Calculated results with some random noise added

crystal; symmetry; system; theory; remark; result
Hf0.5Zr0.5O2 in hafnia's polar orthorhombic form, with Hf and Zr in alternate (001) planes; -; interstitial Au atoms in the -1 charge state; approximate r2SCAN; In r2SCAN a form with the displaced host atom further from the guest, or the host further rearranged, lies up to 0.1 eV below the lowest compact form; migration barrier (along [1 0 0]) 1.09 eV
ZrSiO4; I41/amd; F migration by the vacancy mechanism, zircon-type, on O's site, paired with a vacancy of O, charge +1; approximate r2SCAN; At the highest saddle the closed shell isn't the lowest electronic state; energy barrier for diffusion (excluding formation) (in all three dimensions) 4.04 eV